ML-r²SCAN predicts that rhombohedral La2Zn3Fe4Ir5 (space group #166) has a L* of 80.1.
ML-r²SCAN predicts that orthorhombic Mg4NiGa3 (space group #47) has a resistivity scaling figure of merit ρλ for the best axis of 8.9 ×10⁻¹⁶ Ω m².